Q: What does ML-DFT-r2SCAN give for IrMoFeIn$_2$Mg (space group P4/nmm)?
A: The unscreened intraband plasma energy is 3.25 eV.

Q: What does ML-r²SCAN+rVV10 give for La6Cd3Te8Se4 (space group R3) (at 300 K)?
A: The heat-capacity-weighted relative anharmonic linewidth (% of phonon frequency) is 2.58.